Estimates, from a fitted model

# ML-estimated band gap energy [electronvolts]; ML-estimated melting point [K]
ClDyO$_5$Se$_2$, 4.8 992
Ge$_{0.56}$Sn$_{0.44}$Bi$_2$Te$_4$, 0.20 812
cubic MgO$_{0.8}$Se$_{0.2}$ [Fm$\bar{3}$m], 5.6 2379
MnNiPb2O7, 1.3 1303
La$_4$Se$_{2.91}$Ir$_{0.09}$O$_4$, 1.7 1803
Sn$_{0.15}$Ge$_{0.85}$Se, 1.0 783
RbS$_2$, 2.5 664
LiMnSb, 0.8 1140
PbO0.9965Sn0.0035, 2.2 1115
Cd0.81Mn0.19Te, 1.8 1175
ZnSc$_2$S$_{3.28}$Se$_{0.72}$, 1.9 1702
Co(BrO3)2, 3.7 583
Cs1.98K0.02AgBiBr6, 2.1 824
CsScTe$_2$, 1.8 1462
Li6AsSe5I, 1.9 952
Cr$_3$LiO$_8$, 1.5 1029
KVC$_{2.9}$O$_{0.1}$N$_3$, 2.4 700
C$_2$Cs$_4$F$_3$La$_2$Li, 1.8 979
SmHo(SbO4)2, 4.0 1980
HfS$_5$Tb$_2$, 1.5 1890
AuCaI$_5$O$_{15}$, 2.6 738
BaTa2P2O11, 4.0 1763
Al0.07Ga1.93Te3, 1.2 1053
S$_4$SrY$_2$, 3.0 1942